crystal & space group & functional & compression modulus [GPa] \\
\hline
HfTiN2 & P63/mmc & ML-r2SCAN & 276 \\